Every entry in this file is a machine-learned estimate of what the listed functional would return, not a calculated or measured result. Some random noise has been added.

The ML-predicted r2SCAN functional places the film-substrate work of separation (including relaxation, with the impurity remaining on the surface where it is more stable) for an overlayer of Ag(111) on Co2Si-type Ni2Si(210) with Cr at 0.75 monolayer coverage at the buried interface (remark: not checked against measurements) at 2.0 J/m2.
Turning to a film of NiAl(110) on α-MoB-type WB(110) with a sheet density of 5.4e14 C atoms per cm² at the interface (remark: not checked against measurements), the ML-predicted r2SCAN relaxed interfacial work of separation amounts to 2.43 J/m2.
We consider an interface between CoSi (FeSi type) and Ge(111) containing Zn occupying one Ge site (remark: an idealized interface), for which the ML-predicted r2SCAN dopant segregation energy (positive if the dopant prefers the semiconductor interior to every interface site) is about -0.72 eV.
For the binding energy of the added interstitial of a monovacancy with two In substituted in its first shell in Ge (Fd-3m) after capturing an extra Ru atom between lattice sites (remark: all defects neutral), ML-predicted HSE06 yields 2.2 eV.
Checked the ML-predicted r2SCAN relaxed separation work (lower of the values for leaving the impurity on the film or on the substrate) for In(101) on HfSi(111) (FeB structure) with 5.2e14 atoms/cm² of F where the two meet (remark: not checked against measurements) and got 0.3 J/m2.
For one C atom in place of a host Ge atom placed at the NiSi2-on-Ge(111) interface (remark: an idealized interface), the ML-predicted r2SCAN segregation energy (best interface site versus semiconductor bulk, negative values favour pile-up) is 0.9 eV.
The ML-predicted HSE06 pair stabilization energy (energy saved by combining two neutral defects into a neutral complex) for a complex of a single Cl atom replacing O and As substituting for O at nearest-neighbour separation in α-Al2O3 is 4.0 eV.
Here the pair binding energy (neutral charge states, negative if unbound) for a vacancy on the Hf sublattice and the Mn-on-Hf substitution in adjacent positions in the HfZrO4 (Pc) lattice is given by ML-predicted HSE06 as 1.38 eV.
For a single Cl interstitial at the interface of SiGe(001) with an overlayer of LaSi2 (remark: an idealized interface), the segregation energy (minimum dopant energy over interface sites minus its energy within the semiconductor) at the ML-predicted r2SCAN level of theory is -3.24 eV.
Result for one N atom in place of a host Si atom in the interfacial region of ScNi2Ga (relaxed from COD 1523490)/Si(110) (remark: an idealized interface), ML-predicted r2SCAN level, best-site segregation energy: -2.7 eV.
This section concerns the Ti(0001)/WC-ended W2C(110) (ζ-Fe2N structure) stack with B at a coverage of 1/3 ML between the layers (remark: this method has passed no lab check, and failed one on pairs that react), whose work of separation after relaxation in ML-predicted r2SCAN+rVV10 is about 5.2 J/m².
ML-predicted HSE06 predicts the neutral complex binding energy for the 1NN complex of an extra Mo atom between lattice sites with Se on a host lattice site in Si (Fd-3m) to be 0.5 eV.
Modelling substitutional Cr on the In site adjacent to Si substituting for Zn in crystalline InGaZnO4, with Ga and Zn ordered in rows with ML-predicted HSE06, one finds that the binding energy (cost of moving the two defects far apart, all species neutral) is 0.0 eV.
For interstitial Hf sitting between the Cu2As (relaxed from COD 1527863) film and the Si(001) surface (remark: an idealized interface), the best-site segregation energy at the ML-predicted r2SCAN level of theory is about -2.5 eV.
